Learned estimates of DFT results

crystal, symmetry, case, functional, remark, result
CuPd(110)/molybdenum disilicide-type WSi2(001), -, -, ML-r2SCAN+rVV10, this method failed a lab check, work of interfacial separation per unit area 3.95 J m⁻²
AlCdCuS3, C222, -, ML-r2SCAN+rVV10, -, "lattice contribution to the thermal conductivity at room temperature (directional average, single isotope per element, r2SCAN + BTE) 4.8 W/mK"
Ni2H2Pt6Se4O25, P212121, -, ML-r2SCAN and r2SCAN+rVV10, -, high-frequency relative permittivity 5.45
Nb12GaTe2P, P-6m2, -, ML-r2SCAN, -, plasma frequency 2.54 eV
amorphous Si0.9Mg0.1O1.9 on SiGe, -, -, ML-r2SCAN with hybrid band edges, a learned potential made the glass; this method failed a lab check, conduction-edge offset (barrier for electrons) 3.44 eV
ScZr2N2Te, P63/mmc, -, ML-PBEsol + SOC, -, resistivity ρ at 300 K 39.4 uOhm cm
(110) Rh2Gd2Si surface, C2/c, -, ML-LDA, -, surface formation energy 1.55 J m⁻²
junction between β-Al0.75In0.5Ga0.75O3 and β-Al0.25In0.25Ga1.5O3 on β-Al0.75In0.5Ga0.75O3(010), -, -, an ML model of a dielectric-dependent hybrid + SOC, this method failed a lab check, barrier height for electrons going from β-Al0.75In0.5Ga0.75O3 to β-Al0.25In0.25Ga1.5O3 -0.02 eV
ordered Ba0.4Sr0.6CO3, P1, vacant O site (Va_O), ML-DD-RSH-CAM, further charges may be stable, (0/-) level relative to the valence band maximum 8.00 eV
amorphous Hf72Al21Y7 oxynitride with 34% N, -, -, ML-r2SCAN+rVV10, a learned potential made the glass, tensile modulus 159 GPa
ZnSiN2 (zinc silicon nitride), Pna2_1, temperature: 300, ML-r2SCAN, -, "lattice contribution to the thermal conductivity at room temperature (directional average, single isotope per element, r2SCAN + BTE) 58 W/mK"
RuGaO4, P2_1/c, at a temperature of 300 K, ML-r2SCAN, -, kL (no isotope scattering) 16.9 W/mK
SrZn4O5, I4/m, substitutional Ni impurity at the Sr site (Ni_Sr), ML-r2SCAN with HSE06 band edges, further charges may be stable, (+/0) level relative to the valence band maximum 0.97 eV
K2Se3(100)/WSe2(0001) heterojunction, -, -, ML-r2SCAN+rVV10 with HSE06 band edges, -, barrier height for holes going from K2Se3 to WSe2 -0.48 eV
Ni2InLa, P4_2mc, -, ML-r2SCAN, -, plasma frequency 3.72 eV
(221) ZnTaTi surface, Cmme, -, ML-r2SCAN, -, E_vac − EF 4.41 eV
Os2Fe2Hg3RaO12, Pn-3, -, ML-r2SCAN+rVV10, -, predicted band-gap energy 0.30 eV
Bi(0001) on MgAl2O4(001) (spinel structure), -, -, ML-r2SCAN+rVV10, this method failed a lab check, work of interfacial separation per unit area 0.31 J m⁻²
Ca3MgSi2Ge2N8, C2/m, -, ML-r2SCAN, -, static dielectric constant 17.2
junction between Cd0.9375Mg0.0625S0.0625Se0.9375 and InP on InP(110), -, -, ML-HSE06 + SOC, this method failed a lab check, barrier height for electrons going from Cd0.9375Mg0.0625S0.0625Se0.9375 to InP 0.23 eV
CsBF4 (caesium tetrafluoroborate), Pnma, -, ML-r2SCAN, -, predicted band-gap energy 7.71 eV
Zn3Ca4F14, P-62m, -, ML-r2SCAN, -, valence-band hole effective mass 10.7 m₀
"amorphous SiO2/HfO2 with a mixed-oxide dipole layer (75% V, 25% Ca)", -, -, ML-r2SCAN, a learned potential made the glass; this method failed a lab check; the HfO2 is largely crystalline, Vth change -0.361 V
Ti16N4O5, Imm2, -, ML-r2SCAN, without LO-TO splitting, maximum zone-center phonon frequency (no LO-TO splitting) 637 cm-1